AgBeAs2 (space group P63cm) was studied in ML-r2SCAN meta-GGA, where its bulk elastic modulus equals 73 GPa. TiMgO2 (space group P63/mmc) was studied in ML-r2SCAN+U, where its predicted electronic band gap equals 1.3 eV. Within ML-r2SCAN+rVV10, W3S7 (space group P63cm) (T/K = 300) is found to have a monoisotopic lattice thermal conductivity of 52 W/mK. Within ML-r2SCANh, Hf3SN2F10 (space group R3) is found to have an enthalpy of formation of -3.2 eV atom⁻¹. Within an ML model of a dielectric-dependent hybrid+SOC, the β-AlxIn1−xGaO3 (x = 0.75)–β-AlxIn1−xGaO3 (x = 0.5) heterointerface (substrate: β-AlIn0.5Ga0.5O3(−201)) (remark: this method failed a lab check) is found to have a VBO (β-Al0.75In0.25GaO3 relative to β-Al0.5In0.5GaO3) of -0.3 eV. NbCaSi2O7 (space group C2) was studied in ML-HSE06 hybrid DFT, where its predicted electronic band gap equals 2.2 eV. Within ML-r2SCAN+rVV10, Sn23.3Lu8.2Nb2.7O65.8 glass (remark: a learned potential made the glass) is found to have a ΔE_form of -2.3 eV atom⁻¹. CoMnTiGe (space group F-43m) was studied in ML-r2SCAN meta-GGA, where its ε∞ equals 29. Within ML-HSE06 on a learned potential's paths, vacancy-mediated rubidium self-diffusion in ThRbTe2F (space group P21/m) (ion charge: 1, path: the easiest) is found to have a migration energy barrier of 0.8 eV. Within ML-r2SCAN+D4, the (100) facet of CdSb2F12 (space group P-1) is found to have an ionization energy of 10.3 eV. Within ML-r2SCAN meta-GGA, Zr2Si on H-terminated diamond(001) is found to have an areal energy density of the interface of 2.2 J/m^2. amorphous Ge27As10Si26Se37 was studied in ML-r2SCAN+D3 (remark: a learned potential made the glass), where its predicted electronic band gap ignoring tail states equals 1.5 eV.